Estimates, from a fitted model

Columns: ML-estimated energy gap [eV]; ML-estimated enthalpy of formation [eV/atom]
ZnSr2I2O2: 4.1 -2.31
Zn3In2SiPbS9: 2.7 -0.83
MgTl2Se4Sn: 1.3 -0.67
AuAgSe4: 0.67 -0.07
K0.95Rb0.05Ti2BiO6: 3.3 -2.65
TiBa2Te4: 0.57 -1.47
Dy0.97Pr0.03CrO3: 3.2 -3.21
AlTe: 2.1 -0.52
Hg3Rb2S8Si0.66Sn1.34: 2.6 -0.70
Sr2.5Ba7.5P6SO24: 4.5 -3.19
SrCs2GeSe4: 2.7 -1.36
V4SrLi2O12 [P4/nbm]: 2.8 -2.56
In0.81Ga0.19As: 0.52 -0.30
NaMo0.2Rh0.8F6: 1.7 -2.14
Al2O2.99Si0.01: 8.7 -3.50
PdSeO: 1.1 -0.46